Machine-learning estimates, not calculations

According to ML-predicted r2SCAN+rVV10, rhombohedral Ti8C5 (01-15) on top of hexagonal Mg (10-10) has an ideal work of separation (W_sep) of 2.5 J/m2.

At the ML-predicted r2SCAN+rVV10 level, orthorhombic SrCaGe (001) on top of orthorhombic Si2N2O (100) shows an ideal work of separation (W_sep) of 2.6 J/m2.

According to ML-predicted r2SCAN+rVV10, orthorhombic YGe3 (010) on top of trigonal CaI2 (0001) (remark: this method failed a lab check: work of separation) has an ideal work of separation (W_sep) of 0.5 J/m2.

According to ML-predicted r2SCAN+rVV10, P63/mmc Pr(0001) on Fm-3m Pt(111) has an ideal work of separation (W_sep) of 4.5 J/m2.

At the ML-predicted r2SCAN+rVV10 level, face-centered cubic Pd (100) on top of monoclinic Nb6C5 (110) shows an ideal work of separation (W_sep) of 4 J/m2.

According to ML-predicted r2SCAN+rVV10, orthorhombic Rh2S3 (001) on top of trigonal TiS2 (0001) has an ideal work of separation (W_sep) of 0.4 J/m2.

At the ML-predicted r2SCAN+rVV10 level, CsCl-type HoRh (111) on top of cubic InP (111)B (remark: this method failed a lab check: work of separation) shows an ideal work of separation (W_sep) of 3.2 J/m2.

At the ML-predicted r2SCAN+rVV10 level, Cu3Au-type NbIr3 (100) on top of trigonal Ta2C (0001) shows an ideal work of separation (W_sep) of 7 J/m2.